Machine-learning estimates, not calculations

| compound | symmetry | case | functional | remark | result |
|---|---|---|---|---|---|
| monoclinic ZrO₂ | P2₁/c | Clᵢ-Sr_Zr pair | ML-DFT-HSE06 | shallow levels aren't counted | (2+/+) double donor level below the conduction band 4.84 eV |
| 4H-SiC | - | Oᵢ-Mnᵢ pair | surrogate DFT-HSE06 | - | E_bind for Mnᵢ•• + Oᵢ• ⇌ (Mnᵢ–Oᵢ)••• (energy cost of separating the pair) 1.11 eV |
| cubic diamond (C) | - | Fᵢ-O_C pair | ML-estimated DFT-HSE06 | - | E_bind for O_C• + Fᵢ′ ⇌ (O_C–Fᵢ)× (energy cost of separating the pair) 3.76 eV |
| monoclinic HfO₂ | - | vanadium interstitial paired with Cu on the Hf site | estimated DFT-HSE06 | - | E_bind for Cu_Hf′′′ + vanadiumᵢ•• ⇌ (Cu_Hf–vanadiumᵢ)′ (energy cost of separating the pair) 2.95 eV |
| GaP | - | migration of the Ge interstitial, doubly negative | ML-DFT-HSE06 | - | migration barrier 1.12 eV |
| BeO | P63mc | Hf migration by the vacancy mechanism, wurtzite, on Be's site, paired with a vacancy of Be, charge 0 | estimated DFT-HSE06 | - | migration barrier 2.47 eV |
| AlN | - | vanadium interstitial paired with the N self-interstitial | ML-predicted DFT-HSE06 | - | E_bind for neutral pair from neutral constituents (energy cost of separating the pair) 4.07 eV |
| bixbyite Sc₂O₃ | - | migration of the F interstitial, singly positive | ML-DFT-r2SCAN | - | migration barrier 2.31 eV |
| GaN | - | migration of the Ag interstitial, singly positive | ML-DFT-r2SCAN | - | migration barrier 0.8 eV |
| hexagonal La₂O₃ | - | Crᵢ-Ga_La pair | ML-estimated DFT-HSE06 | - | E_bind for Ga_La′′ + Crᵢ′ ⇌ (Ga_La–Crᵢ)′′′ (energy cost of separating the pair) 0.68 eV |
| cubic BN | - | Fe_B-Ag_B pair | ML-DFT-HSE06 | - | E_bind for Ag_B′′ + Fe_B× ⇌ (Ag_B–Fe_B)′′ (energy cost of separating the pair) 0.48 eV |
| ZnO | - | migration of the Br interstitial, triply positive | estimated DFT-r2SCAN | - | migration barrier 1.03 eV |
| bixbyite In₂O₃ | Ia-3 | Hᵢ-P_O pair | ML-predicted DFT-HSE06 | shallow levels aren't counted | (4+/2+) transition level above the valence band 1.35 eV |
| zircon-type HfSiO₄ | - | In_Hf-In_Hf pair | surrogate DFT-HSE06 | shallow levels aren't counted | (+/0) donor level above the valence band 0.03 eV |
| α-Al₂O₃ | - | Zr_Al-In_Al pair | ML-DFT-HSE06 | shallow levels aren't counted | (2-/3-) triple acceptor level above the valence band 7.99 eV |
| HfZrO4 | Pc | Al on Zr's site next to Ge on Hf's site, an ordered alloy | estimated DFT-HSE06 | shallow levels aren't counted | (+/0) donor level above the valence band 0.81 eV |
| rhombohedral LaAlO₃ | - | migration of the Ni interstitial, net charge 0 | ML-DFT-r2SCAN | - | migration barrier 1.14 eV |
| zinc blende ZnS | - | Mnᵢ-Ta_Zn pair | estimated DFT-HSE06 | - | E_bind for Ta_Zn× + Mnᵢ× ⇌ (Ta_Zn–Mnᵢ)× (energy cost of separating the pair) 1.07 eV |
| GaAs | - | S_As-C_Ga pair | ML-DFT-HSE06 | - | E_bind for neutral pair from neutral constituents (energy cost of separating the pair) 1.17 eV |
| cubic BAs | F-43m | F_As-As_B pair | ML-predicted DFT-HSE06 | - | E_bind for Fermi level at the valence band maximum (energy cost of separating the pair) 0.75 eV |
| Si | - | Naᵢ-Feᵢ pair | surrogate DFT-HSE06 | - | E_bind for neutral pair from neutral constituents (energy cost of separating the pair) 0.15 eV |
| alpha-SnO | - | S_O-N_O pair | estimated DFT-HSE06 | - | E_bind for N_O′ + S_O× + h⁺ ⇌ (N_O–S_O)× (energy cost of separating the pair) 0.27 eV |
| 2H-MoS₂ | - | Feᵢ-Se_S pair | ML-predicted DFT-HSE06 | shallow levels aren't counted | (2+/+) double donor level above the valence band 0.38 eV |
| rutile GeO2 | P42/mnm | Be on Ge's site next to Sn on Ge's site | ML-estimated DFT-HSE06 | - | E_bind for neutral pair from neutral constituents (energy cost of separating the pair) 0.29 eV |
| monoclinic Ga₂O₃ | - | Mnᵢ-B_Ga pair | surrogate DFT-HSE06 | - | E_bind for B_Ga× + Mnᵢ•• ⇌ (B_Ga–Mnᵢ)•• (energy cost of separating the pair) 0.86 eV |
| Ge | Fd-3m | Au migration by the interstitial mechanism, diamond-cubic, charge +1 | estimated DFT-r2SCAN | - | migration barrier 0.19 eV |
| cubic CeO₂ | - | Beᵢ-Li_Ce pair | ML-DFT-HSE06 | - | E_bind for Li_Ce× + Beᵢ•• ⇌ (Li_Ce–Beᵢ)•• (energy cost of separating the pair) 1.18 eV |
| MgO | - | Nb_Mg-B_Mg pair | ML-predicted DFT-HSE06 | shallow levels aren't counted | (-/2-) double acceptor level above the valence band 6.39 eV |
| ZnTe | F-43m | Nb on Zn's site next to a vacancy of Zn | surrogate DFT-HSE06 | - | E_bind for Nb_Zn• + Va_Zn′ ⇌ (Nb_Zn–Va_Zn)× (energy cost of separating the pair) 0.46 eV |
| low quartz (SiO₂) | - | Va_Si-Be_Si pair | estimated DFT-HSE06 | - | E_bind for Be_Si′′ + Va_Si′′′′ ⇌ (Be_Si–Va_Si)′′′′′′ (energy cost of separating the pair) -3.25 eV |
| fluorite-type NiSi₂ | - | migration of the Na_Ni–Va_Ni pair | surrogate DFT-r2SCAN | - | migration barrier 3.38 eV |